## La6Te3As2Se3 in Immm
ML-r²SCAN shifted to the HSE06 gap results
real part of the complex refractive index at 589 nm: 3.26

## CuSeO4 in P-1
ML-r²SCAN shifted to the HSE06 gap results
absorption threshold for vertical transitions at α = 1 μm⁻¹: 4.05 eV

## K7O2Cl3 in I4/mmm
ML-r²SCAN+rVV10 results
effective electron mass in the c direction: 0.54 m₀

## Au3PdLa2Ge4 in P-4m2
ML-r²SCAN results
elastic stiffness constant C66: 29.7 GPa

## Fe3In3Zn4Ca4Si4 in P4mm
ML-r²SCAN results
reflectance at 633 nm: 53.9 %

## Pu2O2Te in P-3m1
ML-r²SCAN results
longitudinal speed of sound: 3.73 km/s

## LuGdRbCsO4 in P2/m
ML-r²SCAN results
electron DOS mass m_de: 0.78 m₀

## NbSbS4 in P2/m
ML-r²SCAN+rVV10 results
σ_abs/V for a small spherical nanoparticle in water at λ = 700–1350 nm: 4.95 μm²/μm³